Approximate values from a learned model:

Within ML-r2SCAN+rVV10, Ti8Se3(001) (C2/m) on top of CaCN2(01-12) (R-3m) (remark: this method failed a lab check) is found to have a work of separation of 1.13 J/m2.

MoN(11-20) (P63mc) on top of SiO2(101) (P41212), lattice match 2 was studied in ML-r2SCAN+rVV10 (remark: this method failed a lab check), where its work of separation equals 2.44 J/m2.

ZrSi2(010) (Cmcm) on top of Cu(110) (Fm-3m), lattice match 3 was studied in ML-r2SCAN+rVV10 (remark: this method failed a lab check), where its work of separation equals 3.38 J/m2.

LaSF(001) (P4/nmm) on top of PrOBr(001) (P4/nmm) was studied in ML-r2SCAN+rVV10 (remark: this method failed a lab check), where its work of separation equals 0.51 J/m2.

Within ML-r2SCAN+rVV10, Al5C3N(0001) (P63/mmc) on top of NdSF(001) (P4/nmm) (remark: this method failed a lab check) is found to have a work of separation of 0.57 J/m2.

Within ML-r2SCAN+rVV10, YGa2(11-20) (P6/mmm) on top of TaO2(100) (P42/mnm) (remark: this method failed a lab check) is found to have a work of separation of 1.61 J/m2.

Within ML-r2SCAN+rVV10, SrSn2As2(0001) (R-3m) on top of MoTe2(0001) (P63/mmc) (remark: this method failed a lab check) is found to have a work of separation of 0.32 J/m2.

Within ML-r2SCAN+rVV10, Pmmn RuB2(110) on Immm Nb3B4(001) (remark: this method failed a lab check) is found to have a work of separation of 4.54 J/m2.

FeNi3(100) (Pm-3m) on top of Cs2TeCl6(100) (Fm-3m) was studied in ML-r2SCAN+rVV10 (remark: this method failed a lab check), where its work of separation equals 0.48 J/m2.

PtSi(100) (Pnma) on top of Cs2SnCl6(111) (Fm-3m) was studied in ML-r2SCAN+rVV10 (remark: this method failed a lab check), where its work of separation equals 0.46 J/m2.

PbBrF(001) (P4/nmm) on top of BaSnO3(110) (Pm-3m), lattice match 2 was studied in ML-r2SCAN+rVV10 (remark: this method failed a lab check), where its work of separation equals 0.61 J/m2.

CdSe(110) (F-43m) on top of Ba4Ta2O9(0001) (P63/m), lattice match 2 was studied in ML-r2SCAN+rVV10 (remark: this method failed a lab check), where its work of separation equals 0.64 J/m2.

Ca(111) (Fm-3m) on top of SrTiO3(110) (Pm-3m) was studied in ML-r2SCAN+rVV10 (remark: this method failed a lab check), where its work of separation equals 2.08 J/m2.

Within ML-r2SCAN+rVV10, YSF(10-10) (P63/mmc) on top of Al2O3(100) (C2/m) (remark: this method failed a lab check) is found to have a work of separation of 0.45 J/m2.

Fe(110) (Im-3m) on top of PrSF(001) (P4/nmm) was studied in ML-r2SCAN+rVV10 (remark: this method failed a lab check), where its work of separation equals 1.89 J/m2.

PtSb(10-10) (P63/mmc) on top of Nb3Sn(100) (Pm-3n) was studied in ML-r2SCAN+rVV10 (remark: this method failed a lab check), where its work of separation equals 2.78 J/m2.